Estimates from a network trained on simulations for materials that may not exist.

| compound | symmetry | case | method | work function φ [eV] |
|---|---|---|---|---|
| Ge3Te4 | P1, no. 1 | (10-1) surface plane | ML-r2SCAN meta-GGA | 4.83 |
| boron monoarsenide | P6_3/mmc, no. 194 | (10-10) surface plane | ML-r²SCAN+rVV10 | 4.96 |
| Y5As4Br | Immm, no. 71 | (010) surface plane | ML-r²SCAN+rVV10 | 3.04 |
| Ni6Y12Sb | Im-3, no. 204 | (110) surface plane | ML-r2SCAN meta-GGA | 3.31 |
| Nb3Ga4Co4MoRh4 | F-43m | (100) surface | ML-r2SCAN meta-GGA | 4.24 |
| AgTiS2 | P-3m1 | (11-20) surface | ML-r²SCAN+rVV10 | 4.83 |
| RhBa5Sb2 | Pbam, no. 55 | (110) surface plane | ML-r²SCAN+rVV10 | 2.24 |
| Rh4ZnSi2 | C2/m | (001) surface | ML-r2SCAN meta-GGA | 4.53 |
| Sc12GaGe3Os2N3 | P-4m2 | (111) surface | ML-r2SCAN meta-GGA | 3.44 |
| ZnPdMg | Pnma | (100) surface | ML-r2SCAN meta-GGA | 3.56 |
| Ta5As4 | P-3m1, no. 164 | (0001) surface plane | ML-r2SCAN meta-GGA | 4.77 |
| Ga2AgTi | P4/mmm, no. 123 | (111) surface plane | ML-r2SCAN meta-GGA | 4.38 |
| Fe3Nb3B | Fd-3m, no. 227 | (311) surface plane | ML-r2SCAN meta-GGA | 3.97 |
| Gd2CoO2 | I4/mmm | (105) surface | ML-r2SCAN meta-GGA | 2.69 |
| Ir3Ru3Ce2B4 | P2/m, no. 10 | (011) surface plane | ML-r2SCAN meta-GGA | 3.59 |
| BiTi2Sr | Pmmn, no. 59 | (111) surface plane | ML-r²SCAN+rVV10 | 3.28 |